Values estimated by a neural network for materials that may not exist (not simulated directly):

We ran ML-r²SCAN on tetragonal ZnAs₅ (P4/mmm) and found that its Debye-averaged speed of sound is 2.62 km/s. We ran ML-r²SCAN on YCeCr2Si2C (Cm) and found that its Debye-averaged speed of sound is 3.98 km/s. We ran ML-r²SCAN on rhombohedral Ca₂Sr₃Al (R-3m) and found that its Debye-averaged speed of sound is 2.38 km/s. We ran ML-r²SCAN on rhombohedral Ca₂TlPb₅ (R3m) and found that its Debye-averaged speed of sound is 1.25 km/s.